Machine-learning estimates, not calculations

[ML-estimated r2SCAN] bixbyite Y2O3, vacancy-assisted diffusion of substitutional copper on yttrium sites, net charge -4: migration barrier = 2.28 eV
[surrogate r2SCAN] HfO2 (P21/c), Cu migration by the interstitial mechanism, monoclinic, charge 0: migration barrier = 1.88 eV
[ML-predicted HSE06] Y3Al5O12 (Ia-3d), Ta migration by the interstitial mechanism, garnet, charge 0: migration barrier = 1.04 eV
[ML-predicted r2SCAN] wurtzite BeO, vacancy-assisted diffusion of substitutional carbon on oxygen sites, net charge 0: migration barrier = 3.03 eV
[ML-estimated r2SCAN] diamond-cubic C, vacancy-assisted diffusion of substitutional oxygen on carbon sites, doubly negative: migration barrier = 6.24 eV
[ML-estimated r2SCAN] Al2O3 (R-3c), S migration by the interstitial mechanism, corundum, charge 0: migration barrier = 1.46 eV
[ML-r2SCAN] α-quartz SiO2, interstitial antimony diffusion, singly positive: migration barrier = 0.61 eV
[ML-predicted HSE06] orthorhombic YF3, interstitial lanthanum diffusion, triply positive: migration barrier = 1.93 eV
[ML-predicted r2SCAN] SiC (P63mc), I migration by the vacancy mechanism, 4H, on Si's site, paired with a vacancy of Si, charge +3: migration barrier = 5.93 eV
[ML-predicted r2SCAN] CdTe, interstitial molybdenum diffusion, doubly positive: migration barrier = 0.72 eV
[ML-predicted r2SCAN] ZnSe, interstitial hafnium diffusion, doubly positive: migration barrier = 1.47 eV
[ML-HSE06] rutile GeO2, vacancy-assisted diffusion of substitutional sulfur on oxygen sites, doubly positive: migration barrier = 2.57 eV